Machine-learning estimates, not calculations

Fd-3m NdMg2(111) on P-3m1 CaCd2Sb2(0001)
functional: surrogate r2SCAN+rVV10
remark: this method failed a lab check: work of separation
work of separation W_sep: 1.69 J/m²

film of cubic AuZn(100) on cubic TiN(100)
functional: surrogate r2SCAN+rVV10
work of separation W_sep: 2.2 J/m²

Fm-3m Ca(110) on Pm-3m NbIr3(100)
functional: surrogate r2SCAN+rVV10
work of separation W_sep: 3.11 J/m²

Pm-3m Ni3Si(110) on Pm-3n Mo3Ge(100)
functional: surrogate r2SCAN+rVV10
work of separation W_sep: 5.04 J/m²